Rough figures, taken from calculations and perturbed at random.

The short answer is that the approximate PBE0 association energy ((N_{O}-Li_{i})^{2-} from N_{O}^{1-} + Li_{i}^{1-}, positive if bound) for N on O's site next to interstitial Li in monoclinic HfO2 (P21/c) (remark: some electrons of N_O–Li_i(-2) may be the host's own; some electrons of Li_i(-1) may be the host's own) is about 0.11 eV.
According to approximate PBE0, the association energy ((F_{O}-Y_{Zr})^{1+} from F_{O}^{1+} + Y_{Zr}^{0}, positive if bound) for a F–Y defect pair (F_{O}–Y_{Zr}) in monoclinic ZrO2 equals -0.10 eV.
For an In–N defect pair (In_{Ga}–N_{As}) in GaAs, approximate r2SCAN gives the association energy ((In_{Ga}-N_{As})^{0} from In_{Ga}^{0} + N_{As}^{0}, positive if bound) as about 0.39 eV.
In the approximate r2SCAN description of a Si–vacancy defect pair (Si_{As}–V_{Ga}) in GaAs (remark: Si_As–v_Ga can rearrange into a lower defect; v_Ga can rearrange into a lower defect), the association energy ((Si_{As}-V_{Ga})^{2-} from Si_{As}^{1-} + V_{Ga}^{1-}, positive if bound) is -0.1 eV.
If you need the association energy ((Be_{Ga}-Mg_{Ga})^{1-} from Be_{Ga}^{0} + Mg_{Ga}^{1-}, positive if bound) for a Be–Mg defect pair (Be_{Ga}–Mg_{Ga}) in monoclinic Ga2O3, approximate r2SCAN gives about 0.32 eV.
Modelling Cl on S's site next to Cl on S's site in 2H-MoS2 (P63/mmc) with approximate r2SCAN, one finds that the association energy ((Cl_{S}-Cl_{S})^{0} from Cl_{S}^{0} + Cl_{S}^{0}, positive if bound) is 0.46 eV.
Estimated association energy ((C_{Ga}-V_{Ga})^{1-} from C_{Ga}^{1+} + V_{Ga}^{2-}, positive if bound) for a C–vacancy defect pair (C_{Ga}–V_{Ga}) in GaN (approximate HSE06): about 2.0 eV.
Here the association energy ((Si_{Hf}-Si_{Hf})^{0} from Si_{Hf}^{0} + Si_{Hf}^{0}, positive if bound) for a Si–Si defect pair (Si_{Hf}–Si_{Hf}) in HfZrO4 (Pc, monoclinic, modeled as an ordered alloy) is given by approximate PBE0 as 0.99 eV.
Note on a Ge–La defect pair (Ge_{Al}–La_{Al}) in sapphire (Al2O3): association energy ((Ge_{Al}-La_{Al})^{3+} from Ge_{Al}^{1+} + La_{Al}^{2+}, positive if bound) with approximate PBE0 is -0.11 eV.
